Estimated by a model fitted to DFT

* monoclinic HfO2, Mo substituting for Hf next to a Cr_i interstitial: surrogate HSE06 binding energy (positive if they attract) (between neutral defects) 0.61 eV
* alpha-quartz SiO2 (space group P3221), B_Si substitutional defect paired with Ca occupying one Si site at nearest-neighbour distance: ML-estimated HSE06 binding energy (attraction positive) for B_Si(-1) + Ca_Si(0) → B_Si–Ca_Si(-1) 1.76 eV